ML estimates (not calculations):

Calculations on orthorhombic calcium oxalate (100) in Pnma with an ML model of the study of adsorption in HSE06 (starting from r²SCAN's structures) yield a H adsorption energy (HSE06) of 0.98 eV.
With an ML model of the study of adsorption in HSE06 (starting from r²SCAN's structures), we obtain for the (010) surface of CoNb5C5 in C2/m a H adsorption energy (HSE06) of -0.68 eV.
Calculations on the (102) surface of YFe3Si2 in I-42m with ML-RPBE yield a RPBE-calculated hydrogen adsorption energy ΔE_H* of -0.69 eV.
Calculations on the (010) surface of FeAg24Sn7 in Imm2 with an ML model of the study of adsorption in HSE06+D4 (starting from r²SCAN's structures) yield an adsorption energy of nitrogen from HSE06 with the D4 dispersion correction of 1.50 eV.
Calculations on hexagonal PdAl (20-21) in P6/m with ML-RPBE yield a RPBE-calculated hydrogen adsorption energy ΔE_H* of -0.11 eV.
With ML-RPBE, we obtain for monoclinic Zr2CoGe (100) in P21/m a RPBE-calculated hydrogen adsorption energy ΔE_H* of -0.75 eV.
With ML-RPBE, we obtain for monoclinic Rh4PdPt8 (100) in C2/m a ΔE_CO* (RPBE) of -1.53 eV.
With an ML model of the study of adsorption in HSE06+D4 (starting from r²SCAN's structures), we obtain for trigonal Ba6CuAg (11-22) in P-31c a HSE06-D4 adsorption energy of OH of -2.26 eV.
With ML-DFT-r2SCAN, we obtain for rhombohedral Ti4C3P (01-18) in R-3m a r2SCAN Ead(NH3) of -0.93 eV.
With ML-RPBE, we obtain for orthorhombic V2MnSi6 (001) in Immm a RPBE-calculated hydrogen adsorption energy ΔE_H* of -0.06 eV.
Calculations on orthorhombic K7As2Te2 (010) in Imm2 with an ML model of the study of adsorption in HSE06 (starting from r²SCAN's structures) yield a H adsorption energy (HSE06) of -0.21 eV.
With ML-RPBE, we obtain for the (10-14) surface of SmZnAu in P63/mmc a RPBE-calculated oxygen adsorption energy ΔE_O* of -1.84 eV.
Calculations on orthorhombic Ru4SnTa (114) in Cmcm with an ML model of the study of adsorption in HSE06+D4 (starting from r²SCAN's structures) yield an adsorption energy of hydrogen from HSE06 with the D4 dispersion correction of -1.03 eV.
With ML-BEEF-vdW, on RPBE's structures, we obtain for hexagonal TiZn2 (11-21) in P6222 an E_ads of OH (BEEF-vdW) of -1.75 eV.
With ML-RPBE, we obtain for orthorhombic NbAsS4 (010) in Pnna a ΔE_OH* (RPBE) of 1.07 eV.
With an ML model of the study of adsorption in HSE06+D4 (starting from r²SCAN's structures), we obtain for monoclinic TiHfO4 (011) in C2/c a HSE06-D4 adsorption energy of NH3 of -1.29 eV.
Calculations on tetragonal NiAuB (100) in P4/nmm with ML-DFT-r2SCAN yield a ΔE_Cl* (r2SCAN) of -1.45 eV.
Calculations on cubic cobalt monosilicide (110) in Pm-3m with ML-RPBE yield a RPBE-calculated hydrogen adsorption energy ΔE_H* of -0.02 eV.
Calculations on the (001) surface of NaYCoMoO6 in P21 with an ML model of the study of adsorption in HSE06+D4 (starting from r²SCAN's structures) yield a HSE06-D4 adsorption energy of OH of 0.72 eV.
With ML-RPBE, we obtain for the (101) surface of LaGaBi2 in P4/mmm a RPBE-calculated hydrogen adsorption energy ΔE_H* of 0.23 eV.
Calculations on trigonal Mo2SeS3 (0001) in P3m1 with ML-RPBE yield a RPBE-calculated nitrogen adsorption energy ΔE_N* of 2.71 eV.
With ML-DFT-r2SCAN, we obtain for cubic Nb6PtAg (221) in Pm-3 a ΔE_F* (r2SCAN) of -2.49 eV.
With ML-RPBE, we obtain for tetragonal BaMn2BiAs (101) in I4mm a ΔE_CO* (RPBE) of -0.65 eV.
Calculations on tetragonal PdCu2 (001) in I4/mmm with an ML model of the study of adsorption in HSE06 (starting from r²SCAN's structures) yield a C adsorption energy (HSE06) of 2.99 eV.